Estimates for ideal, clean interfaces

{"compound": "Ti₅Si₃(101̄0) [P6₃/mcm]/MoGe₂(100) [Pnma] interface", "method": "ML-predicted r2SCAN+rVV10", "work of separation [J m-2]": 3.81}